All values below are estimates from a machine-learned model of what the named method would give, not calculations or measurements. Some random noise has been added.

Within ML-HSE06, the defect binding energy (pair and separate parts all uncharged, positive means bound) for the nearest-neighbour pair of the Ca-on-Ga substitution and the Nb interstitial in wurtzite GaN comes to 3.9 eV.
Method: ML-HSE06; property: neutral-pair binding energy (positive when the pair is more stable than its separate neutral parts); structure: Si3N4 (P63/m) with B substituting for Si sitting right next to one Ta atom in place of a host Si atom; value: about 4.67 eV.
ML-HSE06 puts the pair binding strength (energy by which the neutral pair lies below its separate neutral constituents) for the Fe interstitial as a nearest neighbour of a single W interstitial in zinc-blende ZnSe at about 1.9 eV.
Turning to Bi on the O sublattice and one N atom in place of a host O atom in adjacent positions in the α-Al2O3 lattice, the ML-HSE06 pair stabilization energy (energy saved by combining two neutral defects into a neutral complex) amounts to 1.71 eV.
For the neutral complex binding energy of the H_O substitutional defect in the first coordination shell of an extra Cu atom between lattice sites in zircon, ZrSiO4, ML-HSE06 yields 2.7 eV.
We report the ML-HSE06 defect-pair binding energy for the first-neighbour pair formed by a single H interstitial and Sc at an interstitial site in bulk 2H-MoS2 (remark: all defects neutral) as about 0.80 eV.
Method: ML-HSE06; property: defect-pair binding energy (all species neutral, positive for attraction); structure: InP containing La occupying one In site and the Mo_i defect as nearest neighbours; value: about 0.8 eV.
The defect binding energy (pair and separate parts all uncharged, positive means bound) for a single Co interstitial paired with Si occupying one O site at nearest-neighbour distance in hexagonal La2O3, according to ML-HSE06, is 2.95 eV.
The ML-HSE06 prediction for the binding energy (energy released when two neutral defects form a neutral pair) of interstitial Ti immediately neighbouring one Nb atom in place of a host Ga atom in In0.5Ga0.5As, with In and Ga in alternate (001) planes (the real alloy is mostly random) is about 1.10 eV.
In the case of an extra vanadium atom on the monolayer adjacent to one Li atom adsorbed on the sheet in monolayer WS2, the defect-pair binding energy (all species neutral, positive for attraction) from ML-HSE06 is 1.1 eV.
Question: For La2O3 containing substitutional Si on the O site and one P atom in place of a host O atom as nearest neighbours, what is the binding energy (drop in energy from two distant neutral defects to one neutral pair) in ML-HSE06? Answer: 0.39 eV.
As for a pair of adjacent defects in LaAlO3 comprising one Au atom in place of a host La atom and Br occupying one O site, the pair binding energy (neutral charge states, negative if unbound) with ML-HSE06 comes out at 5.43 eV.
This section concerns a vacancy on the Te sublattice as a nearest neighbour of the Sr_Cd substitutional defect in zinc-blende CdTe, whose defect-pair binding energy (all species neutral, positive for attraction) in ML-HSE06 is 0.7 eV.
The defect-defect binding energy for Ti occupying one N site and an interstitial F atom on neighbouring sites in Si2N2O (Cmc21) (remark: all defects neutral), according to ML-HSE06, is 2.95 eV.
At the ML-HSE06 level, the binding energy for the Ni interstitial and one Re atom in place of a host Si atom on neighbouring sites in hafnon, HfSiO4 (remark: all defects neutral) is 5.9 eV.
In the case of a single Re atom replacing Ga adjacent to a single N interstitial in In0.5Ga0.5As, with In and Ga in alternate (001) planes (the real alloy is mostly random), the pair stabilization energy (energy saved by combining two neutral defects into a neutral complex) from ML-HSE06 is 2.4 eV.
